ML-r2SCAN gives MnAl<sub>2</sub>O<sub>4</sub> [Fd-3m, No. 227] (remark: without LO-TO splitting) a top zone-centre optical mode of 765 cm⁻¹. ML-r2SCAN predicts that the (001) facet of La<sub>3</sub>Pt<sub>2</sub>Cu [Cmcm, No. 63] has a work function φ of 2.83 eV.